crystal & symmetry & case & theory & remark & result \\
\hline
Ru on an InGaP$_2$(001) substrate & - & - & ML-r2SCAN & - & interface energy 0.6 J/m² \\
Ti9C6Bi2 & P-31m & - & ML-r2SCAN & - & shear modulus 74 GPa \\
NH4LiZnBr4 & Pna21 & - & ML-HSE06 & - & estimated band gap 5.1 eV \\
Ga$_2$MgO$_4$ & R3m & - & ML-r2SCAN & without LO-TO splitting & highest zone-center phonon 734 cm-1 \\
Al$_5$Ag$_3$Y$_2$ & Ibam & - & ML-r2SCAN & - & resistivity at 300 K 23 μΩ cm \\
V$_{18}$H$_{14}$FN$_3$O$_2$Se$_2$ & Cc & - & ML-r2SCAN+rVV10 & - & estimated band gap 0.0 eV \\
Rh$_2$Y$_3$Ge (0 0 1) & Pnma & - & ML-r2SCAN & - & work function 3.1 eV \\
VPt$_2$ on a GaN(000$\bar{1}$) substrate & - & - & ML-r2SCAN & - & interface energy 1.7 J/m² \\
Os(0001) on Li-ended LiAlO2(101) (γ-LiAlO2 structure) & - & - & ML-r2SCAN+rVV10 with HSE06 band edges & - & electron barrier 3.0 eV \\
MgBaF$_4$ & Cmc2$_1$ & migration of the barium vacancy, ion charge: 2, path: the easiest & ML-r2SCAN+U on a learned potential's paths & - & migration barrier 1.9 eV \\
TiCuTeO$_5$ & Pmma & - & ML-r2SCAN+rVV10 & - & estimated band gap 0.8 eV \\
Hf$_5$Ga$_3$ on a β-Ga$_2$O$_3$(001) substrate & - & - & ML-r2SCAN & - & interface energy -2.0 J/m² \\